* barium tin oxide (Ba3SnO5) [C2, #5]: ML-HSE06 predicted energy gap 4.03 eV
* amorphous (SiO2)0.575(B2O3)0.196(Al2O3)0.111(TiO2)0.118: ML-r2SCAN (remark: a learned potential made the glass) total dielectric constant (electronic + ionic) 4.74